Within ML-DFT (r2SCAN), CuRh2Y (space group #156) is found to have a bulk modulus B of 152 GPa.